Machine-learning estimates, not calculations

Calculations on a nearest-neighbor Zn_Al–W_Al pair in α-aluminium oxide with ML-HSE (remark: shallow levels aren't counted) yield a charge-state transition level (-3/-2) referenced to the VBM of 7.71 eV.

Calculations on Mn on Hf's site next to interstitial Cu in monoclinic HfO2 (space group P21/c) with ML-HSE (remark: shallow levels aren't counted) yield a charge-state transition level (+2/+3) referenced to the VBM of 0.55 eV.